Machine-learning estimates, not calculations

Cmcm CaAg(010) on P63/mcm Sc5Ge3(0001) | estimated r²SCAN+rVV10 | work of separation (WoS) 1.5 J/m^2
hexagonal Ta3AlC2(0001)/hexagonal La(0001) | estimated r²SCAN+rVV10 | work of separation (WoS) 3.1 J/m^2